Estimates for ideal, clean interfaces

Crystal; Method; Remark; Work of separation [J m⁻²]
TaC(100) [Fm-3m] deposited on ZrSe2(0001) [P-3m1]; ML-r2SCAN+rVV10; this method failed a lab check: work of separation; 0.9